These calculated values have been blurred a little, so none is exact.

Approximate r²SCAN predicts the energy to transfer the dopant from the Si0.5Ge0.5 interior to the interface for N in place of Ge or Si at the interface of Si0.5Ge0.5 on Si(001) (1.69×10¹⁴ per cm²) (remark: another sort of site lies lower; the alloy is an ordered stand-in) to be -0.25 eV.
Modelling tellurium occupying the germanium site at the interface of GaAs grown on (001)-oriented germanium (sheet concentration of 1.55×10¹⁴ atoms/cm²) with approximate HSE06, one finds that the ΔE_seg (bulk Ge → interface) is about -0.3 eV.
The value we adopt for the approximate r²SCAN energy to transfer the dopant from the InP interior to the interface of scandium sitting on gallium or indium sites where the In0.5Ga0.5As layer meets the underlying InP(001) (sheet concentration of 0.72×10¹⁴ atoms/cm²) is 0.01 eV.
The approximate HSE06 value of the ΔE_seg (bulk Si → interface) for the Si0.5Ge0.5/Si(110) heterojunction with Na incorporated interstitially at the interface (sheet concentration of 1.19×10¹⁴ atoms/cm²) (remark: the alloy is an ordered stand-in) is -0.3 eV.
Note that the approximate r²SCAN energy to transfer the dopant from the Al0.5Ga0.5As interior to the interface for cadmium sitting on aluminum or gallium sites where the Al0.5Ga0.5As layer meets the underlying GaAs(001) (sheet concentration of 1.56×10¹⁴ atoms/cm²) is -0.06 eV.
The value we adopt for the approximate r²SCAN ΔE_seg (bulk Ge → interface) of O_i at the Ge/Si(110) heterointerface (sheet concentration of 1.59×10¹⁴ atoms/cm²) is -1.6 eV.
Result for Mg substituting for Ge or Si at the Ge/Si(001) heterointerface (sheet concentration of 0.84×10¹⁴ atoms/cm²), approximate r²SCAN level, ΔE_seg (bulk Ge → interface): 0.10 eV.
With approximate HSE06, the energy to transfer the dopant from the GaP interior to the interface for Cu as an interstitial at the interface of GaP on Si(001) (1.69×10¹⁴ per cm²) is about -0.66 eV.
For the P-on-N substitutional defect at the interface of In0.25Ga0.75N on (0001)-oriented GaN (sheet concentration of 2.85×10¹⁴ atoms/cm²), the approximate HSE06 energy to transfer the dopant from the In0.25Ga0.75N interior to the interface is about -0.09 eV.
